Estimates, from a fitted model

Columns: ML-estimated volume per atom [Å³/atom]; ML-estimated highest phonon frequency [cm⁻¹]
cesium neodymium copper selenide CsNd2CuSe4 = 29 197
Sr3SiH12S2O17 = 10.4 2958
CsSi2N7O6 = 15.3 1989
BeCa2SeO3F4 = 13.2 935
PrFe0.05Ru0.95AsO = 17.5 469
KCo2P3O10 [P-1] = 12.5 1209
Mo3Rb2SeO13 = 15.7 1043
MnRbS2O8 = 14.1 1272
Cu1.7Li0.3CoSnSe4 [I-42m, No. 121] = 23 310
LiMn2Si = 12.8 424
KH9C5Br3N = 13.5 2976
H5AuC3NI = 13.8 3354
Pr3IO8 = 14.5 699
potassium magnesium sulfide K6MgS4 [P63mc, No. 186] = 29 301
GdP3H5NO10 = 11.0 2342
Sr3Si2Se4 = 28 411